{"compound": "Sr3Pt3Zn2", "space_group": "Cmcm", "method": "ML-r²SCAN", "cell volume per atom [A^3/atom]": 23.5}
{"compound": "KMgBr3", "space_group": "Pnma, orthorhombic", "method": "ML-r²SCAN", "hole mass parallel to the c-axis [mₑ]": 4.6}
{"compound": "C12H12Br3S2Sb", "space_group": "P-1, triclinic", "method": "ML-r2SCAN+rVV10 shifted to the HSE06 gap", "double refraction at long wavelengths": 0.29}
{"compound": "AlGa2Pd6Rh3", "space_group": "R-3m, rhombohedral", "method": "ML-r²SCAN", "width of the energy range where the principal components of Re ε differ in sign [eV]": 0.000}